| Crystal | Symmetry | Theory | Result |
|---|---|---|---|
| MnMgP2O7 | P-1 | ML-r2SCAN+U | vibrational free energy (1000 K) -146 meV/atom |
| BaCo2(AsO4)2 | R-3 | ML-HSE06 | electronic polarisability 17.4 Å³ per formula unit |